ML estimates.

I4/mcm AgAuF4(100) on Pn-3m Cu2O(110) was studied in ML-r2SCAN+rVV10 (remark: this method failed a lab check), where its work of separation equals 1.29 J/m².